ML-r2SCAN+rVV10 gives P42/mnm Bi2MgO6(100) on Ibam SiSe2(010) (remark: this method failed a lab check) a work per unit area to separate the interface into two free surfaces of 0.4 J/m². ML-r²SCAN gives ZnZrF₆ [Pmn2₁] a r2SCAN electronic dielectric constant of 2.3.